These calculated values have been blurred a little, so none is exact.

As for the Ga(Sn)-Nb(Sn) complex in tetragonal rutile SnO2, the binding energy (positive if they attract) (between neutral defects) with approximate HSE06 comes out at about 2.23 eV.
Within approximate r2SCAN (VASP, on a learned potential's structure, cutoff ev: 450, mesh ang: 32, semicore: True), the segregation energy per defect for a Σ11(332) grain boundary in Mo with O for its roomy atom and S for its tight atom comes to -1.3 eV.
The predicted segregation energy (from the interior of Al0.25Ga0.75N) for the Sb-on-N substitutional defect at the interface of Al0.25Ga0.75N on (0001)-oriented GaN (areal density 0.71 × 10¹⁴ cm⁻²), using approximate r²SCAN, is about -0.39 eV.
Question: For C in place of Ge or Si at the interface of Ge on Si(001) (0.84×10¹⁴ per cm²), what is the segregation energy (from the interior of Ge) in approximate r²SCAN? Answer: about -0.3 eV.
For a Σ5(310) grain boundary in Ir with P in hole 1, the segregation energy per defect at the approximate r2SCAN (VASP, on a learned potential's structure, cutoff ev: 450, mesh ang: 32) level of theory is about -2.30 eV.
Approximate r²SCAN valence band offset (Al0.25Ga0.75As less GaAs) for the Al0.25Ga0.75As/GaAs(001) interface: -0.20 eV.
The value we adopt for the approximate LDA (VASP, on a learned potential's structure, mesh ang: 32) segregation energy per defect of the S-doped Mo Σ7(123) grain boundary (interstitial site 1) is about -2.54 eV.
The approximate r²SCAN functional places the binding energy (positive if they attract) (v_O(0) + v_O(0) → v_O–v_O(0)) for a vacancy of O next to a vacancy of O in wurtzite BeO (P63mc) at 0.18 eV.
The migration barrier (in all three dimensions) for diffusion of interstitial F in zinc blende ZnTe (F-43m, No. 216, charge state -1), according to approximate HSE06, is about 1.2 eV.
Approximate r2SCAN+rVV10 with HSE06 band edges puts the conduction offset (film less substrate) for a GdNbO4(010) [C2/c]/ZrSiO4(110) [I4_1/amd] stack (remark: 4f levels left out) at -0.69 eV.
As for interstitial As in the amorphous film of an a-Ti0.50(Si,Ge)0.50/Si0.5Ge0.5 contact (site 3, 3 Ti, 2 Ge and 2 Si neighbors, sample 17), the segregation energy from the bulk with approximate r2SCAN (VASP, unrelaxed, k points: 2) comes out at 0.17 eV.
Turning to diffusion of interstitial Cl in bixbyite In2O3 (Ia-3, No. 206, charge state +1), the approximate HSE06 migration barrier (in all three dimensions) amounts to about 1.17 eV.
Modelling the Sn(C)-Sn(C) complex in cubic diamond (C) (remark: Sn_C–Sn_C(0) may not be converged) with approximate HSE06, one finds that the metastable transition level below conduction band (0/-1) is about 0.48 eV.
Property: valence offset (film less substrate); system: a Sb2AsS2(20-1) [C2/m]/Sr2Ta2O7(010) [Cmcm] stack; approximate r2SCAN+rVV10 with HSE06 band edges value: 2.5 eV.
Going by approximate HSE06, the top of the highest hop in which the guest moves for migration of the F(O)–V(O) pair in rutile TiO2 (P4_2/mnm, No. 136, charge state +3) (remark: The guest and the vacancy have formal charges of one sign, so they may repel, and be kept together only by the definition) should be about 1.60 eV.
Approximate HSE06 predicts the binding energy (positive if they attract) (Fermi level at the conduction band's bottom) for the Al(Ge)-N(Ge) complex in diamond-cubic Ge to be about 0.87 eV.
The approximate r²SCAN transition level above valence band (+1/0) for the Be(C)-Mg(C) complex in C (Fd-3m, No. 227) is about 0.46 eV.
